Neural-network predictions for possibly hypothetical materials:

formula & space group & functional & remark & result \\
\hline
SiGeSe3 & P-4 & ML-r2SCAN+rVV10 & - & formation energy -0.34 eV/atom \\
Mo$_3$Ga(100)/tetragonal ZrO$_2$(001) & - & ML-r2SCAN+rVV10 with HSE06 band edges & this method failed a lab check & electron barrier 1.27 eV \\